# Estimates from a network trained on simulations for real and hypothetical materials (not first-principles results)

We ran ML-r2SCAN+rVV10 on Im-3m Nb(110) on R-3m RbNdSe2(10-14) (remark: this method failed a lab check) and found that its separation work is 1.24 J m-2.
We ran ML-r2SCAN meta-GGA on amorphous 84SiO2–9.6SrO–3.7Y2O3–2.7Al2O3 (mol%) (remark: a learned potential made the glass) and found that its ΔEf is -3.03 eV/atom.